Estimated by a model fitted to DFT

Formula	Symmetry	System	Functional	Remark	Result
4H-SiC	-	empty Si lattice site immediately neighbouring P on the Si sublattice	ML-predicted HSE06	-	complex binding energy, P_Si(+1) + v_Si(-3) → P_Si–v_Si(-2) 1.6 eV
wurtzite ZnO	P63mc	As on O's site next to Zr on Zn's site	surrogate HSE06	shallow levels aren't counted	ε(+3/+2) above the valence band maximum 0.06 eV
HfO2	Pca21	N_i(-3), polar orthorhombic	ML-r2SCAN	-	kinetic barrier to long-range diffusion 1.33 eV
Si-I	-	As_Si-Fe_i pair	ML-HSE06	-	binding energy of the pair in charge state +2 -0.45 eV
wurtzite GaN	-	C_N-W_Ga pair	ML-predicted HSE06	-	energy gain upon C_N(-1) + W_Ga(+2) → C_N–W_Ga(+1) 1.69 eV
ZrSiO4	I41/amd	nearest-neighbor pair of Ta in place of one Zr atom and a S atom occupying an O site	ML-predicted HSE06	shallow levels aren't counted	ε(-1/-3) above the valence band maximum 6.25 eV
HfZrO4	Pc	complex of Al occupying one Zr site and Fe substituting for Hf at nearest-neighbour separation, an ordered alloy	ML-predicted HSE06	-	pair binding energy (Al_Zr(0) + Fe_Hf(+1) → Al_Zr–Fe_Hf(+1)) 0.5 eV
α-Al2O3	-	Mg on the Al site next to a Fe atom at an interstitial site	surrogate HSE06	-	association energy for Mg_Al(-1) + Fe_i(+1) → Mg_Al–Fe_i(0) 0.66 eV
β-Si3N4	-	Sc on Si's site next to Sc on Si's site	ML-HSE06	shallow levels aren't counted	0/-1 ionization level above the VBM 0.7 eV
Cu2O	-	La interstitial carrying total charge +3, cuprite	estimated r2SCAN	-	migration barrier 0.86 eV
AlN	P63mc	Cl migration by the vacancy mechanism, wurtzite, on N's site, paired with a vacancy of N, charge +3	estimated r2SCAN	-	energy barrier for diffusion (excluding formation) 4.5 eV
hexagonal La2O3	-	nearest-neighbour configuration of substitutional Zr on the La site and Ni substituting for La	ML-predicted HSE06	shallow levels aren't counted	0/-1 transition level relative to the CBM (downward) 1.24 eV
β-Ga2O3	C2/m	nearest-neighbor pair of interstitial cobalt and an yttrium atom occupying a gallium site	surrogate HSE06	-	binding energy (positive if they attract) (Y_Ga(0) + Co_i(+2) → Y_Ga–Co_i(+2)) -0.01 eV
cubic GaP	-	Sn_Ga-Li_i pair	surrogate HSE06	shallow levels aren't counted	position of the +2/0 level above the VBM 2.06 eV